Q: What does ML-r2SCAN+rVV10 with HSE06 band edges give for a Bi-site vacancy (VBi) in BiCa2F (space group P21/c, No. 14) (remark: further charges may be stable)?
A: The (1+/0) charge transition level above the VBM is 1.40 eV.

Q: What does ML-r2SCAN+rVV10 with HSE06 band edges give for Cl at the S position (ClS) in Cs2Ni3S4 (space group P63/mmc, No. 194) (remark: further charges may be stable)?
A: The (1+/0) charge transition level above the VBM is 1.04 eV.

Task: estimate the ML-hybrid DFT (HSE06) result for Rh vacancy in RhGeSe (space group Pbca) (remark: further charges may be stable).
Answer: (1+/0) charge transition level above the VBM 0.38 eV

Task: estimate the ML-DD-RSH-CAM result for an O-site vacancy (VO) in O9Sr3W2 (space group C2/c, No. 15) (remark: further charges may be stable).
Answer: (1+/0) charge transition level above the VBM 4.76 eV

Task: estimate the ML-hybrid DFT (HSE06) result for an Al-site vacancy (VAl) in ordered Ga0.5Al0.5N (space group I-42d, No. 122) (remark: further charges may be stable).
Answer: (1+/0) charge transition level above the VBM 1.76 eV

Q: What does ML-hybrid DFT (HSE06) give for the H interstitial (H(i)) in O2Ti (space group Pbcn, No. 60) (remark: further charges may be stable)?
A: The (1+/0) charge transition level above the VBM is 3.79 eV.

Task: estimate the ML-hybrid DFT (HSE06) result for Dy at the Li position (DyLi) in Li2NpRb2Se4 (space group C2/m, No. 12) (remark: further charges may be stable; 4f levels left out).
Answer: (1+/0) charge transition level above the VBM 2.08 eV

Q: What does ML-DD-RSH-CAM give for a Sb-site vacancy (VSb) in Ca2GaN4Sb (space group Pmn21, No. 31) (remark: further charges may be stable)?
A: The (1+/0) charge transition level above the VBM is 2.28 eV.

Q: What does ML-hybrid DFT (HSE06) give for interstitial Br in NaLiAu2Br4Cl4 (space group C2/c) (remark: further charges may be stable)?
A: The (1+/0) charge transition level above the VBM is 1.37 eV.

Q: What does ML-r2SCAN with HSE06 band edges give for Sb at the Sn position (SbSn) in O3SnZn (space group R3c, No. 161) (remark: further charges may be stable)?
A: The (1+/0) charge transition level above the VBM is 3.15 eV.

Task: estimate the ML-hybrid DFT (HSE06) result for the Se self-interstitial (Se(i)) in ordered Cd0.5Zn0.5Se (space group Cm, No. 8) (remark: further charges may be stable).
Answer: (1+/0) charge transition level above the VBM 0.30 eV

Q: What does ML-r2SCAN with HSE06 band edges give for antisite Se on the Al sublattice (SeAl) in ordered Al2Zn0.875Hg0.125Se4 (space group Fd-3m, No. 227) (remark: further charges may be stable)?
A: The (1+/0) charge transition level above the VBM is 0.94 eV.

Q: What does ML-hybrid DFT (HSE06) give for Cu at the Zr position (CuZr) in BaO3Zr (space group I4/mcm, No. 140) (remark: further charges may be stable)?
A: The (1+/0) charge transition level above the VBM is 0.57 eV.

Q: What does ML-r2SCAN with HSE06 band edges give for Fe at the Pt position (FePt) in Na2PtSe2 (space group Cmc21, No. 36) (remark: further charges may be stable)?
A: The (1+/0) charge transition level above the VBM is 0.47 eV.

Q: What does ML-r2SCAN with HSE06 band edges give for Zr at the Y position (ZrY) in FOY (space group R-3m, No. 166) (remark: further charges may be stable)?
A: The (1+/0) charge transition level above the VBM is 5.52 eV.

Q: What does ML-r2SCAN with HSE06 band edges give for antisite Mo on the Sc sublattice (MoSc) in KMo2O8Sc (space group R3m, No. 160) (remark: further charges may be stable)?
A: The (1+/0) charge transition level above the VBM is 3.25 eV.

Task: estimate the ML-r2SCAN with HSE06 band edges result for the In self-interstitial (In(i)) in InN6Ta3 (space group Ia-3, No. 206) (remark: further charges may be stable).
Answer: (1+/0) charge transition level above the VBM 1.47 eV

Q: What does ML-hybrid DFT (HSE06) give for an O-site vacancy (VO) in Ba3O9Se2 (space group P63/mmc, No. 194) (remark: further charges may be stable)?
A: The (1+/0) charge transition level above the VBM is 1.36 eV.

Task: estimate the ML-hybrid DFT (HSE06) result for a N-site vacancy (VN) in FeIn3N4 (space group Cm, No. 8) (remark: further charges may be stable).
Answer: (1+/0) charge transition level above the VBM 1.08 eV

Q: What does ML-hybrid DFT (HSE06) give for Zr on S's site in Sm2ZrS5 (space group Pnma) (remark: further charges may be stable; 4f levels left out)?
A: The (1+/0) charge transition level above the VBM is 1.73 eV.

Q: What does ML-hybrid DFT (HSE06) give for As on Al's site in InAl2As3 (space group Cc) (remark: further charges may be stable)?
A: The (1+/0) charge transition level above the VBM is 1.04 eV.

Q: What does ML-hybrid DFT (HSE06) give for Ti on Mg's site in K2MgH4 (space group I4/mmm) (remark: further charges may be stable)?
A: The (1+/0) charge transition level above the VBM is 2.67 eV.

Q: What does ML-hybrid DFT (HSE06) give for S at the B position (SB) in stillwellite-type BLaO5Si (space group P31, No. 144) (remark: further charges may be stable)?
A: The (1+/0) charge transition level above the VBM is 3.90 eV.

Q: What does ML-DD-RSH-CAM give for interstitial O in Ba3RaSrTi5O15 (space group P21/c) (remark: further charges may be stable)?
A: The (1+/0) charge transition level above the VBM is 1.64 eV.

Task: estimate the ML-r2SCAN+rVV10 with HSE06 band edges result for Ti at the Mg position (TiMg) in ordered Mg0.5Cd0.5Te0.75Se0.25 (space group C2, No. 5) (remark: further charges may be stable).
Answer: (1+/0) charge transition level above the VBM 1.33 eV

Q: What does ML-hybrid DFT (HSE06) give for the Li interstitial (Li(i)) in O11Rh2S4 (space group C2/c, No. 15) (remark: further charges may be stable)?
A: The (1+/0) charge transition level above the VBM is 2.09 eV.

Q: What does ML-DD-RSH-CAM give for an I-site vacancy (VI) in I2S5 (space group P21, No. 4) (remark: further charges may be stable)?
A: The (1+/0) charge transition level above the VBM is 1.17 eV.

Q: What does ML-hybrid DFT (HSE06) give for the H interstitial (H(i)) in Cd2HgS3 (space group Cc, No. 9) (remark: further charges may be stable)?
A: The (1+/0) charge transition level above the VBM is 1.52 eV.

Q: What does ML-DD-RSH-CAM give for C at the N position (CN) in BaMg3N4Ti (space group Cm, No. 8) (remark: further charges may be stable)?
A: The (1+/0) charge transition level above the VBM is 0.79 eV.

Task: estimate the ML-r2SCAN with HSE06 band edges result for Al at the Zn position (AlZn) in GeO4Zn2 (space group Pnma, No. 62) (remark: further charges may be stable).
Answer: (1+/0) charge transition level above the VBM 3.91 eV

Task: estimate the ML-r2SCAN with HSE06 band edges result for the H interstitial (H(i)) in CuO2Sc (space group R-3m, No. 166) (remark: further charges may be stable).
Answer: (1+/0) charge transition level above the VBM 1.34 eV